# Estimates from a network trained on simulations for known or invented materials (not first-principles results)

compound, space group, system, theory, result
Mg₂TeSe, No. 1, evaluated at temperature T = 300 K, ML-r2SCAN+rVV10, volumetric heat capacity at constant volume 1.29 MJ/(m³ K)
Zn₃AgAl, No. 186, -, ML-DFT (r2SCAN), visible light transmittance of a 10 nm film 11.9 %
RbLiIrI₆, No. 149, -, ML-r2SCAN+rVV10, energy separation to the next valence band of the same spin 0.017 eV
Mn₃PtO₈, No. 166, -, ML-r2SCAN+U+rVV10, energy of zero-point lattice vibrations 80 meV/atom
MgZn₂SnPN₅, No. 4, substitutional Co on the Sn site, "ML-r2SCAN+rVV10, against HSE06's band edges", "ionization energy of the deepest defect level, measured from the nearer band edge 1.27 eV"
CoTiW₂S₆, No. 187, -, ML-r2SCAN+rVV10, ε2 at 3 eV excluding the intraband (Drude) term 11.3
NaCuSe2, I-42d, -, ML-DFT (PBEsol), tensile modulus 22.7 GPa
ScPt₄Co₃, No. 123, -, ML-DFT (r2SCAN), magnitude of the spin polarization at the Fermi level 40.8 %
Tb₃Y₂Al₃, No. 193, -, ML-DFT (r2SCAN), bulk modulus (K) 54 GPa
YCuSi, No. 189, -, ML-DFT (r2SCAN), tensile modulus 156 GPa
Ba₂SnS₄, No. 62, -, ML-r2SCAN+rVV10 shifted to the HSE06 gap, direct optical absorption onset E_onset at 1 μm⁻¹ 3.39 eV
Ca₄YPd₅, No. 123, -, ML-DFT (r2SCAN), reflectivity (650 nm) 73.8 %
Ba₃Gd₆In₂O₁₃, No. 225, -, ML-DFT (r2SCAN), saturation magnetisation μ_0M_s 0.004 T
NiVOsO₆, No. 102, -, ML-r2SCAN+U, elastic modulus c44 102.2 GPa
Ta₂Nb₂ZnC₃, No. 194, -, ML-DFT (r2SCAN), crystal binding energy relative to isolated atoms 7.22 eV atom⁻¹
Os(0001) on HfGeO4(112) (scheelite structure), -, -, ML-r2SCAN+rVV10, interface distance d_int 1.88 Å